According to ML-r2SCAN+rVV10 with HSE06 band edges, the LaTe2–Sb2Te3 monolayer interface (remark: this method failed a lab check) has a Schottky barrier Φ_n of 0.04 eV.
At the ML-r2SCAN+rVV10 with HSE06 band edges level, the NbSe2–MoSSe monolayer (Se side down) interface (remark: this method failed a lab check) shows a Schottky barrier Φ_n of 1.73 eV.
According to ML-r2SCAN+rVV10 with HSE06 band edges, monolayer MoSi2N4 on Ru(0001) (remark: this method failed a lab check) has a Schottky barrier Φ_n of 0.35 eV.
At the ML-r2SCAN+rVV10 with HSE06 band edges level, monolayer PtS2 on CuZn(110) (remark: this method failed a lab check) shows a Schottky barrier Φ_n of 1.01 eV.
According to ML-r2SCAN+rVV10 with HSE06 band edges, the ZrSiS–MoS2 monolayer interface (remark: this method failed a lab check) has a Schottky barrier Φ_n of 0.74 eV.
At the ML-r2SCAN+rVV10 with HSE06 band edges level, the TiN(110)–PtSe2 monolayer interface (remark: this method failed a lab check) shows a Schottky barrier Φ_n of 0.80 eV.
According to ML-r2SCAN+rVV10 with HSE06 band edges, the Pt(100)–h-BN monolayer interface (remark: this method failed a lab check) has a Schottky barrier Φ_n of 3.86 eV.
At the ML-r2SCAN+rVV10 with HSE06 band edges level, the Ag(110)–WSSe monolayer (S side down) interface (remark: this method failed a lab check) shows a Schottky barrier Φ_n of 0.29 eV.
At the ML-r2SCAN+rVV10 with HSE06 band edges level, the HfTe2–SnSe2 monolayer interface (remark: this method failed a lab check) shows a Schottky barrier Φ_n of 0.21 eV.
At the ML-r2SCAN+rVV10 with HSE06 band edges level, the HfTe2–ZrS3 monolayer interface (remark: this method failed a lab check) shows a Schottky barrier Φ_n of 0.27 eV.
At the ML-r2SCAN+rVV10 with HSE06 band edges level, the TaS2–SnS monolayer interface (remark: this method failed a lab check) shows a Schottky barrier Φ_n of 1.91 eV.
At the ML-r2SCAN+rVV10 with HSE06 band edges level, the Cu3Au(111)–SnO monolayer interface (remark: this method failed a lab check) shows a Schottky barrier Φ_n of 1.48 eV.
At the ML-r2SCAN+rVV10 with HSE06 band edges level, monolayer BiOCl on Sb(01-12) (remark: this method failed a lab check) shows a Schottky barrier Φ_n of -0.17 eV.
According to ML-r2SCAN+rVV10 with HSE06 band edges, the TaN(110)–antimonene monolayer interface (remark: this method failed a lab check) has a Schottky barrier Φ_n of 0.89 eV.
At the ML-r2SCAN+rVV10 with HSE06 band edges level, monolayer BiOCl on Al(100) (remark: this method failed a lab check) shows a Schottky barrier Φ_n of -0.20 eV.
According to ML-r2SCAN+rVV10 with HSE06 band edges, the NbC(100)–BiOBr monolayer interface (remark: this method failed a lab check) has a Schottky barrier Φ_n of -0.55 eV.